ML-r²SCAN+rVV10 gives Sb(0001) on a LiYF4(101) substrate (remark: this method failed a lab check) a work of separation of 0.2 J/m². ML-r²SCAN+rVV10 gives Ta(110) on a TaN-terminated ε-TaN-structured TaN(11−21) substrate (remark: this method failed a lab check) a work of separation of 4.0 J/m². ML-r²SCAN+rVV10 predicts that Ir(001) on a LiYF4(101) substrate (remark: this method failed a lab check) has a work of separation of 0.6 J/m². ML-r²SCAN+rVV10 predicts that Be(0001) on a HfC(110) substrate (remark: this method failed a lab check) has a work of separation of 3.9 J/m². ML-r²SCAN+rVV10 gives Ba(110) on Ti-ended TiB2(0001) (aluminium diboride structure) (remark: this method failed a lab check) a work of separation of 1.9 J/m². ML-r²SCAN+rVV10 gives Rh(111) on a ScN(001) substrate (remark: this method failed a lab check) a work of separation of 2.3 J/m². ML-r²SCAN+rVV10 gives Pb(001) on a Zr-terminated CaZrO3(010) substrate (remark: this method failed a lab check) a work of separation of 0.5 J/m². ML-r²SCAN+rVV10 predicts that V(110) on a ZnO(11−20) substrate (remark: this method failed a lab check) has a work of separation of 3.0 J/m². ML-r²SCAN+rVV10 gives Sc(0001) on WSi2(110) (molybdenum disilicide structure) (remark: this method failed a lab check) a work of separation of 3.9 J/m². ML-r²SCAN+rVV10 predicts that CoAl(110) on a MoSi-terminated Mo3Si(001) substrate (remark: this method failed a lab check) has a work of separation of 3.8 J/m². ML-r²SCAN+rVV10 predicts that Ag(111) on a CaTiO3(100) substrate (remark: this method failed a lab check) has a work of separation of 0.7 J/m². ML-r²SCAN+rVV10 gives Sc(0001) on a LaInO3(100) substrate (remark: this method failed a lab check) a work of separation of 4.0 J/m². ML-r²SCAN+rVV10 predicts that Pt3Sn(111) on Mo2C(101) (ζ-Fe2N structure) (remark: this method failed a lab check) has a work of separation of 3.6 J/m². ML-r²SCAN+rVV10 predicts that Pb(111) on a HfGeO4(112) substrate (remark: this method failed a lab check) has a work of separation of 1.1 J/m². ML-r²SCAN+rVV10 predicts that AgMg(110) on a Si-terminated La2SiO5(010) substrate (remark: this method failed a lab check) has a work of separation of 0.9 J/m². ML-r²SCAN+rVV10 predicts that Cr(110) on a LiCl(110) substrate (remark: this method failed a lab check) has a work of separation of 0.8 J/m². ML-r²SCAN+rVV10 predicts that W(110) on a PbWO4(001) substrate (remark: this method failed a lab check) has a work of separation of 1.5 J/m². ML-r²SCAN+rVV10 predicts that Hf(0001) on a Nb2C(01−11) substrate (remark: this method failed a lab check) has a work of separation of 4.2 J/m². ML-r²SCAN+rVV10 gives Ca(111) on ZnO(11−20) (wurtzite structure) (remark: this method failed a lab check) a work of separation of 2.1 J/m². ML-r²SCAN+rVV10 gives Al3Sc(111) on MoSi-ended Mo3Si(001) (A15 structure) (remark: this method failed a lab check) a work of separation of 3.2 J/m². ML-r²SCAN+rVV10 gives Ni(111) on a CoSi(110) substrate (remark: this method failed a lab check) a work of separation of 3.9 J/m². ML-r²SCAN+rVV10 gives Na(110) on a ZrC(001) substrate (remark: this method failed a lab check) a work of separation of 0.9 J/m². ML-r²SCAN+rVV10 gives Zn(0001) on a W2C(111) substrate (remark: this method failed a lab check) a work of separation of 2.6 J/m². ML-r²SCAN+rVV10 predicts that V(110) on a KBr(110) substrate (remark: this method failed a lab check) has a work of separation of 0.7 J/m². ML-r²SCAN+rVV10 predicts that Sr(111) on a C54-structured TiSi2(111) substrate (remark: this method failed a lab check) has a work of separation of 1.8 J/m². ML-r²SCAN+rVV10 predicts that Ru(0001) on a Ti-terminated Ti3AlC2(0001) substrate (remark: this method failed a lab check) has a work of separation of 5.6 J/m². ML-r²SCAN+rVV10 gives Sn(100) on a rutile-structured GeO2(100) substrate (remark: this method failed a lab check) a work of separation of 0.4 J/m². ML-r²SCAN+rVV10 gives CoAl(110) on a Li2O(111) substrate (remark: this method failed a lab check) a work of separation of 0.6 J/m². ML-r²SCAN+rVV10 gives Ag(001) on Ti5Si3(10−10) (Mn5Si3 structure) (remark: this method failed a lab check) a work of separation of 2.4 J/m². ML-r²SCAN+rVV10 gives Pb(111) on a HfC(110) substrate (remark: this method failed a lab check) a work of separation of 2.4 J/m². ML-r²SCAN+rVV10 predicts that Pb(001) on a ReO3(110) substrate (remark: this method failed a lab check) has a work of separation of 0.6 J/m². ML-r²SCAN+rVV10 gives Rh(111) on a La2O3(0001) substrate (remark: this method failed a lab check) a work of separation of 1.4 J/m².